Machine-learning estimates, not calculations

surrogate r2SCAN+rVV10 predicts that a VB$_2$(10$\bar{1}$2) (P6/mmm)/KCl(100) (Fm$\bar{3}$m) junction (remark: this method failed a lab check: work of separation) has a work of separation of 0.69 J/m².

surrogate r2SCAN+rVV10 gives an YNi$_2$(110) (Fd$\bar{3}$m)/Nb$_3$B$_2$(100) (P4/mbm) junction a work of separation of 4.38 J/m².

surrogate r2SCAN+rVV10 predicts that a Ga$_2$AsP(001) (P$\bar{4}$m2) [zincblende (100)]/CaZn$_2$P$_2$(10$\bar{1}$1) (P$\bar{3}$m1) junction has a work of separation of 0.92 J/m².

surrogate r2SCAN+rVV10 predicts that Pm-3m ScF3(110) on Pmc21 AlInN2(100) [wurtzite (11-20)] has a work of separation of 1.9 J/m².

surrogate r2SCAN+rVV10 predicts that a TaN(10$\bar{1}$1) (P$\bar{6}$m2)/YPtSb(110) (F$\bar{4}$3m) junction (remark: this method failed a lab check: work of separation) has a work of separation of 3.05 J/m².

surrogate r2SCAN+rVV10 gives a HoMg(100) (Pm$\bar{3}$m)/RbLaO$_2$(0001) (R$\bar{3}$m) junction (remark: this method failed a lab check: work of separation) a work of separation of 0.18 J/m².

surrogate r2SCAN+rVV10 gives P6/mmm TiB2(10-12) on Pm-3m ErMg(111) a work of separation of 3.49 J/m².

surrogate r2SCAN+rVV10 gives a CoSi(100) (P2$_1$3)/LiCl(100) (Fm$\bar{3}$m) junction (remark: this method failed a lab check: work of separation) a work of separation of 0.35 J/m².

surrogate r2SCAN+rVV10 predicts that the K(110)/Nb$_2$C(01$\bar{1}$2) interface (remark: this method has passed no lab check, and failed one on pairs that react) has a work of separation of 0.83 J/m².

surrogate r2SCAN+rVV10 predicts that the Cd(0001)/NiSi(011) interface (remark: this method has passed no lab check, and failed one on pairs that react) has a work of separation of 1.59 J/m².

surrogate r2SCAN+rVV10 predicts that a RhSi(100) (P2$_1$3)/CoGe(100) (C2/m) junction has a work of separation of 2.84 J/m².

surrogate r2SCAN+rVV10 predicts that a Cr$_2$AlC(0001) (P6$_3$/mmc)/TiSi$_2$(001) (Fddd) junction has a work of separation of 5.43 J/m².

surrogate r2SCAN+rVV10 predicts that Pnma LaGaO3(110) on Fm-3m Li2O(111) has a work of separation of 0.86 J/m².

surrogate r2SCAN+rVV10 predicts that a ZrTe$_2$(0001) (P$\bar{3}$m1)/ZrO$_2$(110) (Fm$\bar{3}$m) junction (remark: this method failed a lab check: work of separation) has a work of separation of 0.5 J/m².

surrogate r2SCAN+rVV10 predicts that a La$_2$O$_2$S(01$\bar{1}$1) (P$\bar{3}$m1)/RbTbS$_2$(10$\bar{1}$1) (R$\bar{3}$m) junction has a work of separation of 0.76 J/m².

surrogate r2SCAN+rVV10 predicts that a Nb$_3$B$_2$(100) (P4/mbm)/CaCl$_2$(010) (Pnnm) junction (remark: this method failed a lab check: work of separation) has a work of separation of 1.27 J/m².